ML-DFT-r2SCAN gives Y25Ga5Ni6Pd4 [P-1] a spin polarisation of current of -2 %.
ML-DFT-HSE06 gives CsBa2Sr2YAs4 [R-3m] a reflectance below the gap of 0.188.
ML-DFT-r2SCAN gives sodium hexafluorophosphate [No. 148] a hole mass (in the ab plane) of 21.6 m_e.
ML-r²SCAN+rVV10 gives Cr4Hg8Te8As15Au3 [No. 5] an interband ε2 (2 eV) of 15.6.
ML-r²SCAN+rVV10 gives MgCu3Te4 [No. 121] a cohesive energy of 3.21 eV/atom.
ML-DFT-HSE06 predicts that Hg6Mn3Te8Se4 [No. 160] has a largest atomic moment of 4.3 μB.
ML-DFT-r2SCAN predicts that Al2Co4CuCa [No. 166] has a daylight through a 10 nm film of 27.2 %.
ML-DFT-r2SCAN predicts that Y3CaLi4P3H6 [No. 2] has a volume of 13.9 Å³ per atom.
ML-r²SCAN shifted to the HSE06 gap gives LaCu2InO5 [P21/m] a refractive index at 589 nm (along c) of 2.18.
ML-DFT-r2SCAN predicts that yttrium borate [No. 2] has a strongest infrared line's intensity of 1067 km/mol.
ML-r²SCAN+U shifted to the HSE06 gap gives LaBa2SbO6 [No. 14] a birefringence at 589 nm of 0.0115.
ML-DFT-r2SCAN gives ZnNb4 [No. 12] a colour CIELAB (L*) of 82.4.
ML-DFT-r2SCAN gives ScYCoAsO7 [No. 74] an isochoric specific heat at 298 K of 0.533 J/(g K).
ML-r²SCAN+U predicts that MnSr2F6 [No. 164] has a magnetisation of 0.008 T.
ML-DFT-r2SCAN gives SrY3Ir [P63/mmc] a log moment slope with log volume of 0.29.
ML-DFT-r2SCAN gives InBa3B9O18 [No. 176] an elastic constant (C44) of 21.4 GPa.